Surrogate-model predictions

crystal & case & method & defect-pair binding energy for Ca_Zn(0) + Li_Zn(-1) → Ca_Zn–Li_Zn(-1) [eV] \\
\hline
zinc-blende ZnSe & Ca on Zn's site next to Li on Zn's site & ML-HSE06 & 0.03 \\